Estimated by a model fitted to DFT

Calculations on Im-3m Na(100) on Imma Zn2SnO4(010) [spinel (110)] with ML-estimated r2SCAN+rVV10 (remark: this method failed a lab check: work of separation) yield a work of separation of 2.5 J/m².
Calculations on CsCl-type YbIn (111) grown on L12 NbIr3 (111) with ML-estimated r2SCAN+rVV10 yield a work of separation of 3.4 J/m².
With ML-estimated r2SCAN+rVV10, we obtain for tetragonal Sn (101) grown on hexagonal Hf (10-11) a work of separation of 3.1 J/m².
Calculations on cubic Cu3NbSe4 (100) grown on tetragonal AlGaAs2 (001) [zincblende (100)] with ML-estimated r2SCAN+rVV10 yield a work of separation of 0.9 J/m².